Formula; Space group; Theory; Result
Ni2FeCr3O8; R-3m; ML-r²SCAN; bulk modulus 200 GPa
KBaAsCl6; P312; ML-r²SCAN+rVV10; estimated band gap 3.86 eV